Estimates, from a fitted model

Table. ML-estimated volume per atom [Å³/atom].
Rb4BaU3Re2O16 is 16.20
U2Fe2Ge is 17.05
NpNi2Ge2 is 16.17
ThSb2Br6 is 34.3
ThTi2SO9 is 12.96
Ca2UZn2Te4O15 is 15.05
Ba3U2P4S20 is 25.7
Na2LiPa4.9H18N0.1O23 is 10.40
B6Mo2Th is 10.22
Tl2U2WO10 is 16.79
Cs2Th3MgW8O32 is 14.59
U2Nb3Si4 is 17.67
CsCuTe3U is 34.4
Cs2UCrBr2O12 is 18.58
USbP0.25As0.75 is 23.7
RbCuUSe3 is 27.5